Learned estimates of DFT results (not calculations):

ML-r2SCAN run on orthorhombic K10AgAuCl8 (potassium silver gold chloride) in #18 finished: mean electron mass = 0.95 electron masses
ML-r2SCAN+rVV10 run on tetragonal Ba8Bi5Br (barium bismuth bromide) in #82 finished: mean electron mass = 0.34 electron masses
ML-r2SCAN+U run on monoclinic YMgSc2Mn2Cd3O12 in #15 finished: mean electron mass = 2.25 electron masses
ML-r2SCAN+rVV10 run on monoclinic Sr8BeZn3Sb4S6 in #8 finished: mean electron mass = 0.40 electron masses
ML-r2SCAN+rVV10 run on rhombohedral YHCl2 in #160 finished: mean electron mass = 1.61 electron masses
ML-r2SCAN+U run on triclinic TaSn2Si3(PO4)6 in #1 finished: mean electron mass = 19.1 electron masses
ML-r2SCAN+U run on trigonal PbCoOsO6 (lead cobalt osmium oxide) in #149 finished: mean electron mass = 1.45 electron masses
ML-r2SCAN run on K2LiAl3F12 in R-3m finished: mean electron mass = 0.57 electron masses
ML-r2SCAN run on Fr7LiMn8Se32 in P-1 finished: mean electron mass = 3.2 electron masses
ML-r2SCAN run on orthorhombic NbO(PO4) (niobyl phosphate) in #62 finished: mean electron mass = 1.12 electron masses
ML-r2SCAN+rVV10 run on monoclinic Tl3Ce3US8 (thallium cerium uranium sulfide) in #5 finished: mean electron mass = 13.0 electron masses
ML-r2SCAN+U run on orthorhombic PbMn2MoO8 (lead manganese molybdenum oxide) in #20 finished: mean electron mass = 2.61 electron masses
ML-r2SCAN run on monoclinic K3AsO3S in #11 finished: mean electron mass = 0.49 electron masses
ML-r2SCAN run on monoclinic Ba3VPN2O4F2 in #15 finished: mean electron mass = 8.5 electron masses
ML-r2SCAN run on monoclinic NiSb(PO4)2 in #11 finished: mean electron mass = 2.55 electron masses
ML-HSE06 with spin-orbit coupling where it matters, over all directions run on tetragonal MgSrTi2O6 (magnesium strontium titanium oxide) in #123 finished: mean electron mass = 0.71 electron masses
ML-r2SCAN+rVV10 run on orthorhombic BaTaTlAs6S13 in #25 finished: mean electron mass = 0.91 electron masses
ML-r2SCAN run on tetragonal NaBi2NbO6 (sodium bismuth niobium oxide) in #118 finished: mean electron mass = 0.76 electron masses
ML-r2SCAN+rVV10 run on triclinic As2TeS2 in #2 finished: mean electron mass = 0.49 electron masses
ML-r2SCAN run on monoclinic Cs3ScF6 (tricesium hexafluoroscandate) in #14 finished: mean electron mass = 0.52 electron masses
ML-r2SCAN run on trigonal Ra3Rh2H12 (radium rhodium hydride) in #164 finished: mean electron mass = 0.96 electron masses
ML-r2SCAN run on orthorhombic PaCoSnO6 (protactinium cobalt tin oxide) in #63 finished: mean electron mass = 5.9 electron masses
ML-r2SCAN+U run on cubic Lu2ZnNiO6 (lutetium zinc nickel oxide) in #221 finished: mean electron mass = 0.68 electron masses
ML-r2SCAN run on tetragonal MgZrN2 (magnesium zirconium nitride) in #141 finished: mean electron mass = 0.28 electron masses